A fitted model's guesses for real and hypothetical materials (not calculations).

ML-r²SCAN gives Au in Ir at 450 K a free energy of segregation to grain boundaries of -0.73 eV.
ML-r²SCAN gives an isolated Ru impurity in tin (space group I41/amd) a heat of solution from its element of 0.96 eV.
ML-r²SCAN gives an isolated Cu impurity in hexagonal close-packed osmium a heat of solution from its element of 1.38 eV.
ML-r²SCAN predicts that the (0001) surface of ZnFe6Ge (space group R-3m) has a work function of 4.52 eV.
ML-r2SCAN+rVV10 with HSE06 band edges predicts that an Al(100) contact on B4C(010) (remark: this method failed a lab check) has an electron barrier of 1.94 eV.
ML-r2SCAN+rVV10 with HSE06 band edges gives a tetragonal PbTiO3(100)/BaSnO3(100) junction a valence offset (film less substrate) of 1.18 eV.
ML-r2SCAN+rVV10 gives bilayer Ca2O (remark: this method failed a lab check) a work of separation of 0.436 J/m².
ML-r²SCAN predicts that MnHf2GaPb (space group P3m1) has a shear modulus of 52 GPa.
an ML model of a dielectric-dependent hybrid + spin-orbit coupling gives the junction between AgTa0.75Nb0.25O3 and LaScO3 on PbTiO3(001) (remark: this method failed a lab check) an electron barrier from the first layer into the second of 2.69 eV.
ML-r²SCAN gives SrCuAtO6(11-20) (space group P312) an ionization energy of 6.57 eV.
ML-r²SCAN gives BaFeC(100) (space group P42/mmc) a surface energy of 0.74 J/m2.
ML-r2SCAN+D3 gives amorphous SeS (atomic ratio Se:S = 56:44) (remark: a learned potential made the glass) a formation energy of 0.07 eV/atom.
an ML model of a learned potential gives amorphous As33Si21S46 a density of 2.51 g/cm³.
ML-r2SCAN with HSE06's shift predicts that amorphous Si–Zr–Ta–O–N (25.8 at.% Si, 6.9 at.% Zr, 1.7 at.% Ta, 57.8 at.% O and 7.9 at.% N) (remark: a learned potential made the glass; this method failed a lab check) has an estimated Tauc gap of 4.75 eV.
ML-r2SCAN+rVV10 gives KAgSe (space group P-421m) a mean lattice thermal conductivity with one isotope of each element at 300 K by the Boltzmann equation in r2SCAN of 0.61 W/(m K).
ML-r²SCAN predicts that BaYGe4N7 (space group P63mc) (temp. 300 K) has an isotopically pure lattice thermal conductivity of 7.6 W/(m K).
ML-r2SCAN+rVV10 with HSE06 band edges gives a Nb(110) coating on rutile-type GeO2(100) an electron barrier of 0.13 eV.
ML-r2SCAN+U predicts that Tl2Mo4O13 (space group R3) has a shear modulus of 19.2 GPa.
ML-r²SCAN gives Mg12In2CoPd(110) (space group I4mm) a surface energy of 0.77 J/m2.
ML-r2SCAN with HSE06 band edges gives Pt7Cu on ZnO(0001) (remark: this method failed a lab check) an electron barrier of 1.01 eV.
ML-r2SCAN+rVV10 predicts that amorphous Sn–W–In–O (22.5 at.% Sn, 7.2 at.% W, 1.6 at.% In and 68.8 at.% O) (remark: a learned potential made the glass) has a formation energy of -1.85 eV/atom.
ML-r2SCAN+rVV10 predicts that NaMnAs (space group P4/nmm) has a mean lattice thermal conductivity with one isotope of each element at 300 K by the Boltzmann equation in r2SCAN of 4.9 W/(m K).
ML-r²SCAN gives Ra3Ca2YHO9 (space group R-3) a hole mass of 3.7 m_e.
ML-r²SCAN predicts that EuIr2Ge2 (space group I4/mmm) has an estimated band gap of 0.00 eV.
ML-r2SCAN+rVV10 predicts that Pr3Sm3SiP4 (space group Pmma) (remark: 4f levels left out) has an estimated band gap of 0.00 eV.
ML-HSE06 + spin-orbit coupling predicts that the junction between InAsP (P content 31.25%) and In0.625Ga0.375As0.625Sb0.375 on Al0.5625Ga0.4375Sb(001) (remark: this method failed a lab check) has a hole barrier from the first layer into the second of -0.35 eV.
ML-r²SCAN predicts that Ag3Pr(PO4)2 (space group P2) (remark: 4f levels left out) has an estimated band gap of 1.96 eV.
ML-r²SCAN predicts that Ta4Ni2C (space group Fd-3m) has a shear modulus of 123 GPa.
ML-r²SCAN predicts that Ba2Sr2La2UGeO12(111) (space group P1) has an ionization energy of 4.97 eV.
ML-r²SCAN gives Y2HfNb2N6 (space group I4mm) an energy of formation of -1.58 eV/atom.
ML-r²SCAN predicts that CaCuYTe2Se (space group Cmcm) has a mean electron mass of 0.53 m_e.
ML-r²SCAN predicts that FeMgP glass (atomic ratio Fe:Mg:P = 82:8:10) (remark: a learned potential made the glass) has a density of 6.77 g/cm³.